formula, symmetry, case, theory, remark, result
CaCo3Hf2Ni3Zr3, "P-6m2, #187", -, ML-DFT-r2SCAN, -, formation energy per atom -0.26 eV atom⁻¹
cubic SrZrO3(100) grown on hexagonal GaN(11-20), -, -, ML-r2SCAN+rVV10 with HSE06 band edges, -, hole barrier from SrZrO3 into GaN -1.29 eV
Cs2Rb2Rh3Se4, "C2/m, #12", -, "ML-r2SCAN+rVV10, from the Fermi surface", -, mean free-carrier plasma frequency ωpl 1.38 eV
"amorphous Si–Zn–Nb–O (27.5 at.% Si, 4.5 at.% Zn, 2.4 at.% Nb and 65.6 at.% O)", -, -, ML-r2SCAN+rVV10, a learned potential made the glass, formation energy per atom -2.83 eV atom⁻¹
"rhombohedral KLaTe2(0001) contacted by cubic ZrB12(110), fit 3", -, -, ML-r2SCAN+rVV10 with HSE06 band edges, this method failed a lab check, Schottky barrier height for electrons 1.67 eV
MgSe, P63mc, N on Se's site, ML-DFT-HSE06, further charges may be stable, trap level Et − Ev (0/-1) 0.83 eV
Ra2TcF8, C2/m, -, ML-DFT-r2SCAN, without LO-TO splitting, highest Γ-point phonon frequency 592 cm^-1
Sr5Au6Ga6, Im-3m, (110) surface, ML-DFT-r2SCAN, -, surface energy γ 0.77 J m⁻²
"Zr3Co/a-HfO2 interface, with 4.5 O/nm² at the interface", -, -, ML-DFT-r2SCAN, a learned potential made the glass, rigid work of separation 3.60 J m⁻²
Fe2Rh2Cu, P2, -, ML-DFT-r2SCAN, -, estimated electronic band gap 0.00 eV
Ba5(PO4)3Br, P63/m, -, ML-DFT-r2SCAN, -, hole effective mass 6.0 m_0
CdB2Se4, I-4, -, ML-DFT-HSE06, -, optical dielectric constant 6.66
film of hexagonal MoN(10-10) on tetragonal MgSiAs2(001), -, -, ML-r2SCAN+rVV10, this method failed a lab check, work of separation 2.19 J m⁻²
BaO8SnV2, "P-3, #147", -, ML-DFT-r2SCAN, -, bulk modulus K 31.0 GPa
HfMg2S4, "P4122, #91", -, ML-DFT-HSE06, -, optical dielectric constant 5.12
BO6RhTe, "C2, #5", -, ML-r2SCAN+U, -, estimated electronic band gap 1.22 eV